Be19Ge2N9 [P63mc] by ML-r2SCAN, quasi-harmonic to first order → average linear CTE at 300 K (r2SCAN) 8.6 10⁻⁶/K
SrHf2O5 [Fddd], (0 0 1)-oriented surface, from the bulk band edges by ML-HSE → VBM depth below vacuum 6.33 eV